{"compound": "MgCN2", "space_group": "P63/mmc", "system": "Al on N's site, in the growth that favours it most", "method": "ML-r2SCAN with HSE06 band edges", "remark": "further charges may be stable", "defect formation energy E^f for a mid-gap Fermi level [eV]": 7.4}